None of the values below was calculated or measured; each is a machine-learned estimate of what the named method would yield. Some random noise has been added.

ML-DFT-r2SCAN predicts the work of separation (relaxed, with the impurity staying on whichever surface gives the lower energy) for AgMg (110) deposited over a sheet density of 8.6e14 P atoms per cm² on MoB₂ (101̄4) (remark: not checked against measurements) to be 1.30 J/m².
Q: What is the ML-DFT-r2SCAN relaxed separation work for Al (111) on MgB-terminated MgB₂ (101̄4) with 1.9 Si atoms per square nanometre between them (remark: not checked against measurements)? A: 1.88 J/m².
The ML-r2SCAN+rVV10 functional places the work of separation (relaxed separated slabs minus the joined interface, per unit area, with the impurity on its preferred side) for In (101) in contact with Mo₂C (111) across an interface containing P impurities at 7.1e14 cm⁻² (remark: this method has passed no lab check, and failed one on pairs that react) at 1.43 J/m².
ML-r2SCAN+rVV10 | CuPd (110) on α-cristobalite-structured SiO₂ (111) with 12.4 F atoms per square nanometre trapped beneath the film (remark: this method failed a lab check: a work of adhesion's change between two substrates) | relaxed work of adhesion | about 0.81 J/m²
Checked the ML-r2SCAN+rVV10 film-substrate work of separation (including relaxation, with the impurity remaining on the surface where it is more stable) for Ag (111) on rock salt-structured TaN (001) with 12.3 atoms/nm² of N trapped beneath the film (remark: this method has passed no lab check, and failed one on pairs that react) and got 1.3 J/m².
The ML-r2SCAN+rVV10 data give the work of separation (relaxed separated slabs minus the joined interface, per unit area, with the impurity on its preferred side) for the Cu (001)/TiSi-terminated Ti₅Si₃ (0001) interface after the addition of S impurities at 5.2e14 cm⁻² (remark: this method has passed no lab check, and failed one on pairs that react) as 1.8 J/m².
ML-r2SCAN+rVV10 puts the work of separation after relaxation for the Os (0001)-on-WO₃ (001) interface carrying O at 0.82 monolayer coverage (remark: this method failed a lab check: a work of adhesion's change between two substrates) at 0.4 J/m².
Going by ML-DFT-r2SCAN, the relaxed adhesion energy (work per area to split the interface, minimized over which surface keeps the impurity) for the In (101)/ZrSi₂ (001) interface with 6.4e14 atoms/cm² of S (remark: not checked against measurements) should be 0.3 J/m².
